Machine-learned estimates follow: all values approximate what the named method would give, and none is a calculation or measurement. Some random noise has been added.

Entry for Al(001) on Mo2C(110) (ζ-Fe2N structure) with silicon at 0.88 monolayer coverage trapped beneath the film (remark: not checked against measurements): ML-r²SCAN impurity-modified work of separation = about 1.6 J/m².
In the ML-HSE06 description of boron substituting for aluminum next to rhenium substituting for aluminum (B_Al–Re_Al) in alpha-aluminium oxide, the association energy for neutral pair from neutral constituents (positive means attraction) is about 1.3 eV.
The ML-r2SCAN+rVV10 number for the relaxed separation work of Rh(111) on TiO2(110) (rutile structure) with an amount of sulfur equivalent to 0.58 ML where the two meet (remark: this method failed a lab check: a work of adhesion's change between two substrates) is about 0.51 J/m².
The predicted binding energy (positive if they attract) (between neutral defects) for Ag_Hf-Mo_i in monoclinic hafnium oxide, using ML-HSE06, is about 6.68 eV.
Evaluating the pair binding energy (positive means attraction) for neutral pair from neutral constituents for As on O's site next to interstitial Co in rutile GeO2 (P42/mnm) with ML-HSE06 gives 2.7 eV.
The short answer is that the ML-r2SCAN+rVV10 relaxed work of separation (impurity left on the energetically preferred surface) for La2SiO5(100) (X1 oxyorthosilicate structure) coated with Pt(001), with fluorine at a dose of 1.2e15 cm^-2 at the boundary (remark: this method failed a lab check: a work of adhesion's change between two substrates) is 1.4 J/m².
As for the Cd(0001)-on-Ti2N(110) (anti-rutile structure) interface carrying 2.4e14 fluorine atoms per square centimetre (remark: this method has passed no lab check, and failed one on pairs that react), the relaxed work of separation (cost per unit area of detaching the film, with the impurity on the more favourable face) with ML-r2SCAN+rVV10 comes out at about 1.7 J/m².
The predicted dopant segregation energy (positive if the dopant prefers the semiconductor interior to every interface site) for substitutional tellurium at the junction of MoN and Si(100) (remark: an idealized interface), using ML-r²SCAN, is -2.17 eV.
Property: relaxed interfacial work of separation; system: an overlayer of Be(0001) on Mo-terminated MoB2(0001) (rhombohedral MoB2 structure) with manganese at 12.7 atoms per nm² at the buried interface (remark: not checked against measurements); ML-r²SCAN value: 4.19 J/m².
For the interface segregation energy (lowest-energy interface site minus semiconductor bulk site) for the sulfur interstitial at the buried interface of Sc0.6La0.4O1.5-covered Si(100) (remark: an idealized interface; a learned potential made the glass), the ML-r²SCAN value is -1.4 eV.
